At the ML-r²SCAN+rVV10 shifted to the HSE06 gap level, Ag3InF6 (P4_2/mcm) shows a refractive index n (λ → ∞) of 1.6. At the ML-r²SCAN shifted to the HSE06 gap+SOC level, alpha-uranium tetrafluoride oxide shows a refractive index n (λ → ∞) of 1.6. At the ML-r²SCAN+rVV10 shifted to the HSE06 gap level, Sr2CaBi2 (P-3m1) shows a refractive index n (λ → ∞) of 3.2. At the ML-r²SCAN+rVV10 shifted to the HSE06 gap level, Ra5Ag5Br6Cl9 (C2/m) shows a refractive index n (λ → ∞) of 1.9. According to ML-r²SCAN+rVV10 shifted to the HSE06 gap, Fr3Rb4KCl8 (R-3m) has a refractive index n (λ → ∞) of 1.58. At the ML-r²SCAN shifted to the HSE06 gap level, Rb3IrF7 (P4/mbm) shows a refractive index n (λ → ∞) of 1.52. At the ML-r²SCAN shifted to the HSE06 gap+SOC level, rubidium silver bismuth chloride (Fm-3m) shows a refractive index n (λ → ∞) of 2.0. According to ML-r²SCAN+rVV10 shifted to the HSE06 gap, Nd3Au2O5F9 (P-1) has a refractive index n (λ → ∞) of 1.8. According to ML-r²SCAN+rVV10 shifted to the HSE06 gap, C6H6Au2O6 (C2/m) has a refractive index n (λ → ∞) of 1.9. According to ML-r²SCAN shifted to the HSE06 gap, Na2CuSnF8 (P-1) has a refractive index n (λ → ∞) of 1.41. According to ML-r²SCAN shifted to the HSE06 gap, strontium magnesium tungstate (Fm-3m) has a refractive index n (λ → ∞) of 2.0. At the ML-r²SCAN+rVV10 shifted to the HSE06 gap level, Ba13Si4Bi2Te16 (P-1) shows a refractive index n (λ → ∞) of 2.7. At the ML-r²SCAN shifted to the HSE06 gap level, Cs3KNa2Ni6O12 (P-1) shows a refractive index n (λ → ∞) of 2.0. At the ML-r²SCAN+rVV10 shifted to the HSE06 gap level, O28H34N4 (P-1) shows a refractive index n (λ → ∞) of 1.53. According to ML-r²SCAN+rVV10 shifted to the HSE06 gap, K3LaCe2Te6 (C2/m) has a refractive index n (λ → ∞) of 2.2. At the ML-r²SCAN shifted to the HSE06 gap level, Na2Fe2TiS6 (C2/m) shows a refractive index n (λ → ∞) of 3.0.